Surrogate-model predictions for possibly hypothetical materials:

formula & functional & band offset VBM(film) − VBM(substrate) [eV] \\
\hline
tetragonal InGaP2 (100) [zincblende (110)]/orthorhombic CsO (010) stack, fit 2 & ML-r²SCAN+rVV10 with HSE06 band edges & 0.03 \\
6H SiC (0001)A/tetragonal Bi2OS2 (001) stack & ML-r²SCAN+rVV10 with HSE06 band edges & -0.47 \\